Machine-learning estimates for known or invented materials.

Li11CoMo6O24 (space group P1)
functional: ML-DFT-HSE06
maximum atomic magnetic moment μ_max: 2.65 μB